Within ML-r2SCAN+rVV10, a film of antimony telluride (0001) [R-3m] on strontium polonide (100) [Fm-3m] (remark: this method failed a lab check) is found to have an interfacial work of separation of 0.32 J m⁻². Within ML-r2SCAN+rVV10, I-42d CaGeN2(001) on C2/c Y2SiO5(11-1) (remark: this method failed a lab check) is found to have an interfacial work of separation of 1.89 J m⁻². Within ML-r2SCAN+rVV10, a film of sodium chloride (100) [Fm-3m] on scandium monosilicide (001) [Cmcm] (remark: this method failed a lab check) is found to have an interfacial work of separation of 0.47 J m⁻². Within ML-r2SCAN+rVV10, a film of ScPt(110) [Pm-3m] on silicon disulfide (010) [Ibam] (remark: this method failed a lab check) is found to have an interfacial work of separation of 0.61 J m⁻². a film of aluminum antimonide (100) [F-43m] on BaTiSi3O9(0001) [P-6c2] was studied in ML-r2SCAN+rVV10 (remark: this method failed a lab check), where its interfacial work of separation equals 1.88 J m⁻². Within ML-r2SCAN+rVV10, a film of lutetium nitride (100) [Fm-3m] on Bi2Te2S(0001) [R-3m] (remark: this method failed a lab check) is found to have an interfacial work of separation of 0.50 J m⁻². a film of platinum diselenide (0001) [P-3m1] on rhenium(10-10) [P63/mmc], fit 4 was studied in ML-r2SCAN+rVV10 (remark: this method failed a lab check), where its interfacial work of separation equals 2.18 J m⁻². Cmcm ScSi(111) on Fm-3m CaTe(100) was studied in ML-r2SCAN+rVV10 (remark: this method failed a lab check), where its interfacial work of separation equals 0.69 J m⁻². Within ML-r2SCAN+rVV10, a film of scandium(III) telluride (001) [Fddd] on gold(I) bromide (001) [P42/ncm] (remark: this method failed a lab check) is found to have an interfacial work of separation of 0.22 J m⁻². a film of lanthanum monosulfide (100) [Fm-3m] on zirconium oxysulfide (110) [P213] was studied in ML-r2SCAN+rVV10 (remark: this method failed a lab check), where its interfacial work of separation equals 1.22 J m⁻². Within ML-r2SCAN+rVV10, Fm-3m PbSe(110) on P42/mnm SnO2(101) (remark: this method failed a lab check) is found to have an interfacial work of separation of 0.85 J m⁻². Within ML-r2SCAN+rVV10, a film of ruthenium aluminide (110) [Pm-3m] on phosphorus pentoxide (100) [Pnma] (remark: this method failed a lab check) is found to have an interfacial work of separation of 0.24 J m⁻². Within ML-r2SCAN+rVV10, a film of cadmium bromide (0001) [P63mc] on gallium oxide (01-12) [R-3c] (remark: this method failed a lab check) is found to have an interfacial work of separation of 0.31 J m⁻². Within ML-r2SCAN+rVV10, a film of AsS2(100) [P21] on calcium carbonate (10-14) [R-3c] (remark: this method failed a lab check) is found to have an interfacial work of separation of 0.34 J m⁻². Within ML-r2SCAN+rVV10, a film of sodium bromide (100) [Fm-3m] on lanthanum oxyselenide (0001) [P-3m1] (remark: this method failed a lab check) is found to have an interfacial work of separation of 0.41 J m⁻². Within ML-r2SCAN+rVV10, P63/mmc MoTe2(0001) on R3c BiAlO3(11-20) (remark: this method failed a lab check) is found to have an interfacial work of separation of 0.39 J m⁻². Within ML-r2SCAN+rVV10, a film of copper aluminum diselenide (101) [I-42d] on bismuth orthosilicate (110) [I-43d] (remark: this method failed a lab check) is found to have an interfacial work of separation of 0.85 J m⁻². Within ML-r2SCAN+rVV10, Imma Zn2SnO4(001) [spinel (100)] on R-3 ZnTiO3(0001) (remark: this method failed a lab check) is found to have an interfacial work of separation of 1.52 J m⁻². a film of YGa2(0001) [P6/mmm] on tribarium silicate (001) [I4/mcm] was studied in ML-r2SCAN+rVV10 (remark: this method failed a lab check), where its interfacial work of separation equals 1.36 J m⁻². Within ML-r2SCAN+rVV10, a film of calcium telluride (100) [Fm-3m] on strontium zirconate (100) [Pm-3m] (remark: this method failed a lab check) is found to have an interfacial work of separation of 0.97 J m⁻². a film of calcium hydride chloride (001) [P4/nmm] on terbium(0001) [P63/mmc] was studied in ML-r2SCAN+rVV10 (remark: this method failed a lab check), where its interfacial work of separation equals 0.86 J m⁻². Within ML-r2SCAN+rVV10, a film of LiPb(10-11) [R-3m] on zirconium nitride (100) [Fm-3m] (remark: this method failed a lab check) is found to have an interfacial work of separation of 1.23 J m⁻². Fm-3m PbS(100) on P63/mmc Ti(0001) was studied in ML-r2SCAN+rVV10 (remark: this method failed a lab check), where its interfacial work of separation equals 3.09 J m⁻². a film of zirconium silicon selenide (001) [P4/nmm] on germanium monosulfide (100) [Pnma], fit 2 was studied in ML-r2SCAN+rVV10 (remark: this method failed a lab check), where its interfacial work of separation equals 0.35 J m⁻². R-3m Bi3Se4(0001) on Fm-3m K2Se(111) was studied in ML-r2SCAN+rVV10 (remark: this method failed a lab check), where its interfacial work of separation equals 0.23 J m⁻². a film of magnesium telluride (10-10) [P63mc] on zirconia(111) [Fm-3m] was studied in ML-r2SCAN+rVV10 (remark: this method failed a lab check), where its interfacial work of separation equals 0.60 J m⁻². a film of lanthanum oxyorthosilicate (010) [P21/c] on potassium manganese fluoride (100) [Pm-3m] was studied in ML-r2SCAN+rVV10 (remark: this method failed a lab check), where its interfacial work of separation equals 1.08 J m⁻². Within ML-r2SCAN+rVV10, a film of lithium fluoride (100) [Fm-3m] on silver aluminum telluride (101) [I-42d] (remark: this method failed a lab check) is found to have an interfacial work of separation of 0.21 J m⁻². Within ML-r2SCAN+rVV10, a film of yttrium disilicide (001) [I41/amd] on bismuth(0001) [R-3m] (remark: this method failed a lab check) is found to have an interfacial work of separation of 0.63 J m⁻². Within ML-r2SCAN+rVV10, a film of SrPd5(0001) [P6/mmm] on zinc fluoride (101) [P42/mnm] (remark: this method failed a lab check) is found to have an interfacial work of separation of 1.11 J m⁻². P63/mmc RhTe(10-10) on F-43m InP(110) was studied in ML-r2SCAN+rVV10 (remark: this method failed a lab check), where its interfacial work of separation equals 0.91 J m⁻². a film of barium hydride bromide (001) [P4/nmm] on lead selenide (100) [Fm-3m] was studied in ML-r2SCAN+rVV10 (remark: this method failed a lab check), where its interfacial work of separation equals 0.37 J m⁻².